{"compound": "H2Mn3O10Rb2Sr2", "space_group": "P21/c", "method": "ML-r2SCAN+U and HSE06", "R (below E_g)": 0.093}
{"compound": "CNb3", "space_group": "P6322", "method": "ML-r²SCAN", "reflectance at the dip minimum [%]": 50.7}